According to ML-r²SCAN+rVV10, a neutral vacant Te site (Va_Te) in Mg8Zn2Te11RuSe in C222 (Te-rich) has an E_form of 2.77 eV.
At the ML-r2SCAN level, the ordered LiZn0.5Cd0.5As0.4P0.6(01-1) surface in P1 shows a surface formation energy of 0.57 J m⁻².
At the ML model of a dielectric-dependent hybrid+SOC level, the BaSnO3/LaSc0.5Ga0.5O3 interface on SrZr0.5Ti0.5O3(001) (remark: this method failed a lab check) shows an electron barrier from BaSnO3 into LaGa0.5Sc0.5O3 of 3.63 eV.
According to ML-r2SCAN, the (121) facet of Ca-Pt-Ga compound Ca2Pt3Ga5 in Ibam has a work function Φ of 3.81 eV.
According to ML-B3LYP, strontium tungsten oxide (Sr9W4O21) in R-3c has an enthalpy of formation of -2.87 eV atom⁻¹.
At the ML-r2SCAN level, AgZnPS4 in I-4 shows an effective mass of electrons of 1.19 m₀.
According to ML-r2SCAN, the hafnium oxide phosphate(100) surface in Cmce (from the bulk band edges) has an ionisation energy of 8.22 eV.
At the ML-r²SCAN+U+rVV10 and HSE06 level, NH4V3O7 in P-1 shows an electronic part of the relative permittivity (εel) of 4.48.